A fitted model's guesses (not first-principles results):

Compound & Method & Remark & Electron barrier height [eV] \\
\hline
I4/mcm Ta2B(001) contact on P-3m1 Sm2O2S(01-11) & ML-r2SCAN+rVV10 with HSE06 band edges & this method failed a lab check; 4f levels left out & 0.72 \\